Surrogate-model predictions

Q: What does ML-estimated HSE06 give for a nearest-neighbor Fe$_{\mathrm{Hf}}$–V$_{\mathrm{Hf}}$ pair in m-hafnium(IV) oxide?
A: The complex binding energy (energy released on pairing) for neutral pair from neutral constituents is 0.49 eV.

Q: What does estimated HSE06 give for a nearest-neighbor Ge$_{\mathrm{Si}}$–Li$_{\mathrm{i}}$ pair in α-quartz silicon(IV) oxide?
A: The complex binding energy (energy released on pairing) for neutral pair from neutral constituents is 1.8 eV.

Q: What does ML-estimated HSE06 give for a nearest-neighbor Cr$_{\mathrm{C}}$–H$_{\mathrm{i}}$ pair in diamond (carbon)?
A: The complex binding energy (energy released on pairing) for Fermi energy at the conduction band edge is 0.87 eV.

Q: What does ML-HSE06 give for K on Ga's site next to interstitial H in wurtzite GaN in P63mc?
A: The complex binding energy (energy released on pairing) for neutral pair from neutral constituents is 3.96 eV.

Q: What does ML-HSE06 give for a nearest-neighbor Na$_{\mathrm{Al}}$–Si$_{\mathrm{Al}}$ pair in w-aluminium nitride?
A: The complex binding energy (energy released on pairing) for Na$_{\mathrm{Al}}^{+1}$ + Si$_{\mathrm{Al}}^{+1}$ ⇌ (Na$_{\mathrm{Al}}$–Si$_{\mathrm{Al}}$)$^{+2}$ is 0.01 eV.

Q: What does surrogate HSE06 give for a nearest-neighbor As$_{\mathrm{Mg}}$–P$_{\mathrm{Mg}}$ pair in cubic magnesium monoxide in Fm$\bar{3}$m?
A: The complex binding energy (energy released on pairing) for As$_{\mathrm{Mg}}^{-1}$ + P$_{\mathrm{Mg}}^{0}$ ⇌ (As$_{\mathrm{Mg}}$–P$_{\mathrm{Mg}}$)$^{-1}$ is 2.07 eV.

Q: What does estimated HSE06 give for a nearest-neighbor Te$_{\mathrm{Ge}}$–Te$_{\mathrm{Ge}}$ pair in diamond-cubic germanium?
A: The complex binding energy (energy released on pairing) for neutral pair from neutral constituents is -0.13 eV.

Q: What does ML-estimated HSE06 give for a nearest-neighbor Se$_{\mathrm{O}}$–Ti$_{\mathrm{Hf}}$ pair in monoclinic ordered Hf$_{0.5}$Zr$_{0.5}$O$_{2}$ in Pc (compositionally ordered alloy)?
A: The complex binding energy (energy released on pairing) for Fermi energy at mid-gap is 0.74 eV.